Estimates, from a fitted model

# ML-estimated band gap [eV]; ML-estimated formation enthalpy [eV/atom]; ML-estimated thermal conductivity λ [W/mK]; ML-estimated bulk modulus [GPa]; ML-estimated volume per atom [Å³]
HgBaGeS4 3.12, -1.04, 0.74, 34, 26.3
Ga2K3As3 1.20, -0.55, 2.02, 27, 28.6
Ba0.9Sr0.1Si2 (space group Pnma) 1.30, -0.47, 1.23, 31, 28.5
Tl2S3 1.67, -0.24, 0.74, 24, 25.8
MnTe0.9Se0.1 1.74, -0.57, 1.75, 39, 26.2
EuSiHgSe4 2.16, -1.04, 0.78, 37, 26.9
CrSiSe3 1.13, -0.63, 1.96, 42, 22.0
CsYbGeSe4 1.62, -1.27, 0.79, 24, 30.4